Every entry in this file is a machine-learned estimate of what the listed functional would return, not a calculated or measured result. Some random noise has been added.

For the interface segregation energy (lowest-energy interface site minus semiconductor bulk site) of interstitial Al at the buried interface of Li (bcc)-covered Si(111) (remark: an idealized interface), ML-estimated r²SCAN yields -2.3 eV.
Density functional theory with ML-estimated r²SCAN puts the segregation energy for Sc (hcp) on Si(001) with a single Mn interstitial at the interface (remark: an idealized interface) at -2.0 eV.
Q: What is the ML-estimated HSE binding energy (positive if they attract) (between neutral defects) for the Sc$_\text{Si}$–N$_\text{Si}$ complex in zinc-blende Si$_{0.5}$Ge$_{0.5}$ (an ordered alloy)? A: about 1.6 eV.
For a system consisting of a Cl–Bi defect pair (Cl_i–Bi_Ga) in zinc-blende GaSb, the ML-estimated HSE association energy (neutral defects, isolated defects minus complex) is about 1.5 eV.
The ML-estimated HSE number for the complex binding energy (neutral pair from neutral constituents, energy cost of separating the pair) of interstitial Ru next to interstitial vanadium in anatase TiO2 (I41/amd) is 0.7 eV.
Next is W on Ge's site next to interstitial Mn in diamond-cubic Ge (Fd-3m), where ML-estimated HSE puts the pair binding energy (neutral pair from neutral constituents, > 0 is attractive) at about 2.1 eV.
For reference, the ML-estimated r²SCAN relaxed work of separation (impurity left on the energetically preferred surface) for the Sb(0001)-on-B-terminated HfB2(0001) (aluminium diboride type) interface carrying H at an areal density of 12.7 nm^-2 (remark: not checked against measurements) is 0.1 J/m2.
The value we adopt for the ML-estimated r2SCAN+rVV10 relaxed interfacial work of separation of the Ag(001)/MgF2(100) (rutile type) stack with F at a dose of 3.6e14 cm^-2 between the layers (remark: this method failed a lab check: a work of adhesion's change between two substrates) is 0.9 J/m2.
Going by ML-estimated r2SCAN+rVV10, the relaxed adhesion energy (work per area to split the interface, minimized over which surface keeps the impurity) for Cu(111) on TiN(110) (rock salt type) with 11.1 C atoms per square nanometre trapped beneath the film (remark: this method has passed no lab check, and failed one on pairs that react) should be 2.27 J/m2.
In the ML-estimated HSE description of a Ru–Fe defect pair (Ru_{Si}–Fe_{Si}) in Si, the E_bind (neutral pair from neutral constituents, positive = bound) is about 0.86 eV.
Within the ML-estimated HSE approximation, the complex binding energy (> 0 is attractive) for neutral pair from neutral constituents for a substitutional Te atom neighboring interstitial Ti in diamond-cubic Ge takes the value 1.2 eV.
The ML-estimated HSE result for the binding energy E_b (> 0 is attractive) for neutral pair from neutral constituents of Mg on Ga's site next to interstitial B in zinc-blende GaP (F-43m) is 2.1 eV.
As for an As<sub>N</sub>-S<sub>i</sub> pair in sinoite (Si<sub>2</sub>N<sub>2</sub>O), the binding energy of the complex (positive means attraction) for neutral pair from neutral constituents with ML-estimated HSE comes out at 1.4 eV.
If ML-estimated HSE is used for the Pd_{Ge}–Ba_{Ge} complex in Ge (germanium), the resulting binding energy (positive if they attract) (between neutral defects) is about 2.0 eV.
